amorphous hafnium aluminum oxynitride (Hf0.58Al0.42O0.914N0.584); ML-r²SCAN with HSE06's shift (remark: a learned potential made the glass; this method failed a lab check); estimated Tauc-plot optical bandgap: 3.75 eV
MgSbTaO6 (P-31c), at 300 K; ML-r²SCAN; lattice thermal conductivity κ_pure of isotopically pure material: 6.6 W/m·K
Mg3ZnGa2 (010) (Ibam); ML-RPBE; H adsorption energy (RPBE): 0.06 eV
Fe8Co2Pb9Si (P-4m2); ML-r²SCAN; B0: 60 GPa
C8H4F3O (P-1), oxygen vacancy defect; ML-r²SCAN+rVV10 with HSE06 band edges (remark: further charges may be stable); (0/−1) acceptor level above the valence band: 3.56 eV
Ta5Zn (100) (Cmmm); ML-r²SCAN; E_surf: 2.53 J/m²
Fe8Nb2Sb (C2/m), (50-1) surface; ML-r²SCAN; work function φ: 4.15 eV
Ga3O3N (001) (Pnma), from the bulk band edges; ML-r²SCAN; ionisation energy: 7.54 eV
TaSi2 (0001) grown on CaCl2 (010); ML-r²SCAN+rVV10 (remark: this method failed a lab check); work of separation: 0.58 J/m²
amorphous Nb0.46Bi0.19La0.18Pb0.17O1.88; ML-r²SCAN+rVV10 (remark: a learned potential made the glass); formation energy: -2.63 eV/atom
GaP/Al0.375In0.625P heterostructure, (001) orientation, at the in-plane lattice constant of AlP0.875Sb0.125; ML-HSE06 + spin-orbit coupling (remark: this method failed a lab check); conduction band discontinuity ΔEc (positive if higher in In0.625Al0.375P): 0.00 eV
KGaGeS4 (P2_1), at 300 K; ML-r²SCAN; lattice thermal conductivity κ_pure of isotopically pure material: 0.92 W/m·K
Sb2AsS2 (20-1) grown on Xe (100); ML-r²SCAN+rVV10 (remark: this method failed a lab check); work of separation: 0.16 J/m²
Mg3CrO6 (R3); ML-r²SCAN+U; electronic contribution to the dielectric constant: 5.88
CdCuPdO4 (010) (P2_1/c), from the bulk band edges; ML-HSE06; ionisation energy: 6.69 eV
TaTeBr9 (001) (P2_1/m); ML-r²SCAN+rVV10; E_surf: 0.11 J/m²
Au2CSe (100) (P1); ML-RPBE; H adsorption energy (RPBE): 0.22 eV
Y6Zn23 (Fm-3m); ML-r²SCAN; estimated E_gap: 0.00 eV
Sr4Ta3O10 (I4/mmm), neutral O vacancy, O-rich; ML-r²SCAN; defect formation enthalpy ΔHf: 6.27 eV
Mg6AsPN2 (I-42m); ML-r²SCAN+rVV10; electron band mass: 0.31 m_e
Ga2O2(SeO3) (Pbcm), neutral oxygen vacancy defect, O-rich; ML-r²SCAN+rVV10; defect formation enthalpy ΔHf: 3.04 eV
NiOCl2 (C2/m); ML-r²SCAN+U+rVV10; estimated E_gap: 1.84 eV
In0.6875Al0.1875Ga0.125P/Al0.6875In0.3125P heterostructure, (001) orientation, at the in-plane lattice constant of MgS0.75Te0.25; ML-HSE06 + spin-orbit coupling (remark: this method failed a lab check); conduction band discontinuity ΔEc (positive if higher in In0.3125Al0.6875P): -0.07 eV
Ba3Fe2O6 (I4/mmm); ML-r²SCAN; B0: 105 GPa